| Compound | Method | Remark | Result |
|---|---|---|---|
| InxAl1−xAs (x = 0.6875)/In0.125Al0.4375Ga0.4375As heterojunction (substrate: InP(001)) | ML-HSE06+SOC | this method failed a lab check | conduction band offset of In0.125Al0.4375Ga0.4375As with respect to In0.6875Al0.3125As 0.32 eV |
| Zn0.0625Cd0.5625Mg0.375Te/CdxMg1−xTe (x = 0.4375) heterojunction (substrate: CdTe(110)) | ML-HSE06+SOC | this method failed a lab check | conduction band offset of Cd0.4375Mg0.5625Te with respect to Zn0.0625Cd0.5625Mg0.375Te 0.17 eV |
| AlAs1−xSbx (x = 0.125)/InxAl1−xP (x = 0.6875) heterojunction (substrate: GaAs(001)) | ML-HSE06+SOC | this method failed a lab check | conduction band offset of In0.6875Al0.3125P with respect to AlAs0.875Sb0.125 0.18 eV |
| Hg0.0625Zn0.625Cd0.3125S/Al0.75Ga0.25As0.875P0.125 heterojunction (substrate: GaAs(001)) | ML-HSE06+SOC | this method failed a lab check | conduction band offset of Al0.75Ga0.25As0.875P0.125 with respect to Hg0.0625Zn0.625Cd0.3125S 0.54 eV |